ML-r2SCAN meta-GGA predicts that a crystalline V3MoN4 gate electrode on a-Al2O3 (remark: a learned potential made the glass) has an unrelaxed Wad of 1.25 J/m².
ML-r2SCAN meta-GGA predicts that a Sc3Co gate electrode on a-HfO2 (remark: a learned potential made the glass) has an unrelaxed Wad of 3.82 J/m².